Estimates from a network trained on simulations for materials that may not exist (not first-principles results)

CoLaGe3 (space group I4mm), neutral Co monovacancy (V_Co), Co-rich
functional: ML-r²SCAN
E_form: 1.33 eV

Sn2CuSrO6 (space group Pmn2_1), neutral Sn monovacancy (V_Sn), Sn-rich
functional: ML-r²SCAN
E_form: 8.43 eV

Ru4BaO6 (space group P4/mmm), neutral O monovacancy (V_O), O-rich
functional: ML-r²SCAN
E_form: 3.82 eV

Pt2Ti (space group Cmcm), neutral Ti monovacancy (V_Ti), Ti-rich
functional: ML-r²SCAN
E_form: 3.63 eV

Co2Zr6Sc (space group Immm), neutral Sc monovacancy (V_Sc), Sc-rich
functional: ML-r²SCAN
E_form: 2.11 eV

magnesium molybdate (space group P-1), neutral O monovacancy (V_O), O-rich
functional: ML-r²SCAN
E_form: 4.86 eV

InCd2CuS4 (space group I-4), neutral S monovacancy (V_S), S-rich
functional: ML-r²SCANh
E_form: 2.62 eV

MnK2Te (space group Cmcm), neutral Te monovacancy (V_Te), Te-rich
functional: ML-r²SCAN
E_form: 4.14 eV

Ru4Fe9La (space group I4/mcm), neutral La monovacancy (V_La), La-rich
functional: ML-r²SCAN
E_form: 4.61 eV

CdHgS2 (space group P-4m2), neutral S monovacancy (V_S), S-rich
functional: ML-r²SCAN+rVV10
E_form: 1.79 eV

La3WO9B (space group P6_3), neutral La monovacancy (V_La), La-rich
functional: ML-r²SCAN
E_form: 13.46 eV

Cu5In2Y2K5Te4 (space group Cmc2_1), neutral K monovacancy (V_K), K-rich
functional: ML-r²SCAN
E_form: 1.16 eV